KTaHg8Ge2SeS14 [Cmc21], (010) surface; ML-r²SCAN+rVV10; ionization potential: 5.66 eV
ScGd7O12 [#15], Sc/Gd site exchange, charge: 0; ML-r2SCAN meta-GGA; site-exchange energy for two neighboring atoms: 0.02 eV